Surrogate-model predictions

Task: estimate the surrogate r2SCAN+rVV10 result for the RuO2(110) [P42/mnm]/Mo(100) [Im-3m] interface.
Answer: work of separation 5.05 J/m²

Task: estimate the surrogate r2SCAN+rVV10 result for the Fe(110) [Im-3m]/Y2Si2O7(010) [C2/m] interface (remark: this method failed a lab check: work of separation).
Answer: work of separation 0.81 J/m²